InSiS₃(0001) surface (No. 162) by ML-r²SCAN+rVV10 → ionization potential 6.53 eV
MgMnCo₂(111) surface (No. 225) by ML-r2SCAN meta-GGA → specific surface energy 1.81 J m⁻²